Estimates, from a fitted model

Example 2.3. PbTi0.49Sn0.51O3 has an ML-estimated low-frequency dielectric constant of 983. The ML-estimated static dielectric constant of Cu1 O7 Si2 Sr2 has a value of 6.8. Hint: Ag4 O5 Sb2 has an ML-estimated ε_0 of 11.9.